Surrogate-model predictions

Sc(0001) on Ti-ended PbTiO3(100) (tetragonal perovskite structure) by ML-estimated r2SCAN+rVV10 (remark: this method failed a lab check: a work of adhesion's change between two substrates) => ideal work of separation 3.04 J/m²
rhombohedral SnSb$_2$Te$_4$(0001)/rhombohedral YI$_3$(0001) interface by ML-estimated r2SCAN+rVV10 => ideal work of separation 0.22 J/m²
Heusler Co$_2$FeGa(111)/hexagonal TaS$_2$(0001) interface by ML-estimated r2SCAN+rVV10 => ideal work of separation 2.38 J/m²
cubic DyH$_2$(110)/orthorhombic CaBr$_2$(010) interface by ML-estimated r2SCAN+rVV10 (remark: this method failed a lab check: work of separation) => ideal work of separation 0.51 J/m²